Machine-learning estimates, not calculations

When Pᵢ diffusion in SiC [P6₃mc, no. 186] (4H, net charge 0) is calculated with ML-estimated r2SCAN, the migration barrier is 1.43 eV.
When a complex of a Nb-on-Al substitution and an Y-on-Al substitution in AlN is calculated with estimated HSE06, the binding energy for Nb_Al• + Y_Al× ⇌ (Nb_Al–Y_Al)• (> 0 is attractive) is 0.23 eV.
When P on O's site next to Zr on Al's site in theta-Al2O3 [C2/m] is calculated with ML-HSE06 (remark: shallow levels aren't counted), the (1+/2+) CTL above the VBM is 1.94 eV.
When a complex of a Mn-on-Hf substitution and a N-on-O substitution in monoclinic HfO₂ [P2₁/c, no. 14] is calculated with ML-estimated HSE06 (remark: shallow levels aren't counted), the (3−/2−) CTL above the VBM is 3.43 eV.